Surrogate-model predictions

{"formula": "4H-SiC", "case": "P_C substitution next to a vacant C site", "xc": "ML-HSE06", "remark": "shallow levels aren't counted", "(+1/0) level measured from the valence band maximum [eV]": 2.06}
{"formula": "o-HfO2", "sg": "Pca21", "case": "Al at a site normally held by Hf paired with an extra Cu atom between lattice sites at nearest-neighbour distance", "xc": "ML-HSE06", "binding energy evaluated at the conduction band's bottom [eV]": 0.19}
{"formula": "θ-Al2O3", "case": "Mo atom occupying an Al site paired with an extra, interstitial Cr atom", "xc": "ML-predicted HSE06", "remark": "shallow levels aren't counted", "transition level above valence band (+5/+4) [eV]": 0.44}
{"formula": "monoclinic ZrO2", "case": "Ca at a site normally held by Zr with the Cu interstitial as its nearest neighbour", "xc": "ML-HSE06", "remark": "shallow levels aren't counted", "-1/-3 ionization level above the VBM [eV]": 4.93}